Machine-learning estimates, not calculations

| Compound | Symmetry | System | Theory | Remark | Result |
|---|---|---|---|---|---|
| h-BN | P63/mmc | complex of substitutional calcium on the boron sublattice and phosphorus substituting for nitrogen | surrogate HSE06 | - | binding energy at E_F = the conduction band's bottom 0.09 eV |
| zinc-blende GaAs | - | Cl_As-O_As pair | ML-estimated HSE06 | shallow levels aren't counted | 0/-1 ionization level above the VBM 1.31 eV |
| monoclinic HfO2 | P21/c | Zr_Hf-Na_i pair | surrogate HSE06 | - | binding energy with pair and constituents neutral 0.33 eV |
| Si3N4 | P63/m | Au migration by the interstitial mechanism, β-phase, charge 0 | ML-HSE06 | - | activation energy for migration 0.25 eV |